crystal	functional	density ρ [g/cm^3]
a-Si<sub>20</sub>Sb<sub>8</sub>Te<sub>54</sub>Se<sub>18</sub>	an ML model of a learned potential	4.54
a-As<sub>17</sub>Sb<sub>13</sub>Se<sub>70</sub>	an ML model of a learned potential	4.60
a-Si<sub>0.49</sub>La<sub>0.39</sub>Ta<sub>0.12</sub>O<sub>1.032</sub>N<sub>0.556</sub>	an ML model of a learned potential	5.15
a-Si<sub>0.57</sub>Al<sub>0.37</sub>La<sub>0.06</sub>O<sub>1.388</sub>N<sub>0.264</sub>	an ML model of a learned potential	2.89
a-Ge<sub>34</sub>Sb<sub>5</sub>Te<sub>20</sub>S<sub>41</sub>	an ML model of a learned potential	3.94
amorphous Si41Mn40Sr19 oxide	an ML model of a learned potential	3.35
a-Si<sub>0.71</sub>Al<sub>0.22</sub>Sc<sub>0.07</sub>O<sub>1.026</sub>N<sub>0.553</sub>	an ML model of a learned potential	2.74
amorphous 35.9Sc<sub>2</sub>O<sub>3</sub>-16.8Al<sub>2</sub>O<sub>3</sub>-29SiO<sub>2</sub>-18.3TiO<sub>2</sub> (mol%)	an ML model of a learned potential	3.33
amorphous Sb41Si25Te31S3	an ML model of a learned potential	5.12
amorphous As51Ga19S30	an ML model of a learned potential	4.04
a-La<sub>0.71</sub>Si<sub>0.29</sub>O<sub>1.366</sub>N<sub>0.186</sub>	an ML model of a learned potential	5.43
amorphous 91.3SiO<sub>2</sub>-6.5Sc<sub>2</sub>O<sub>3</sub>-2.2Al<sub>2</sub>O<sub>3</sub> (mol%)	an ML model of a learned potential	2.31
amorphous 57.5Ga<sub>2</sub>O<sub>3</sub>-42.5SrO (mol%)	an ML model of a learned potential	4.23
a-Ge<sub>27</sub>Te<sub>39</sub>Se<sub>34</sub>	an ML model of a learned potential	4.72
amorphous Al46As45Mg9 oxide	an ML model of a learned potential	3.30
a-Si<sub>0.97</sub>Ti<sub>0.03</sub>O<sub>1.195</sub>N<sub>0.537</sub>	an ML model of a learned potential	2.55
amorphous Ga17Si14Sb5Se64	an ML model of a learned potential	4.04
a-As<sub>34</sub>Ge<sub>18</sub>Al<sub>12</sub>Se<sub>36</sub>	an ML model of a learned potential	4.37
a-Sb<sub>13</sub>Ge<sub>27</sub>Se<sub>60</sub>	an ML model of a learned potential	4.59
amorphous Si62Al17Sc12Ti9 oxide	an ML model of a learned potential	2.46
a-Si<sub>0.77</sub>Mg<sub>0.12</sub>Y<sub>0.11</sub>O<sub>0.97</sub>N<sub>0.57</sub>	an ML model of a learned potential	3.00
amorphous Sc58Si42 oxide	an ML model of a learned potential	3.14
amorphous Ge19Sb45Te36	an ML model of a learned potential	5.86
amorphous Ge15As23Ga13Se25S24	an ML model of a learned potential	4.06